Ag1 Se2 Y1 (P4̄2₁m, no. 113), Scᵢ center, growth conditions giving the lowest defect formation energy / ML-r2SCAN+rVV10 with HSE06 band edges (remark: further charges may be stable) / ΔHf (EF = E_VBM + Eg/2) 2.87 eV
Bi2 O1 S2 (P4/nmm, no. 129), Eu_S center, growth conditions giving the lowest defect formation energy / ML-r2SCAN+rVV10 with HSE06 band edges (remark: further charges may be stable) / ΔHf (EF = E_VBM + Eg/2) 1.67 eV